Surrogate-model predictions (not first-principles results).

With ML-HSE06+SOC, we obtain for the interface of In₀.₃₁₂₅Ga₀.₆₈₇₅As₀.₄₃₇₅P₀.₅₆₂₅ with In₀.₅Ga₀.₅As₀.₈₇₅Sb₀.₁₂₅ grown on AlAs(001) an estimated Eg(In₀.₅Ga₀.₅As₀.₈₇₅Sb₀.₁₂₅) of 0.534 eV.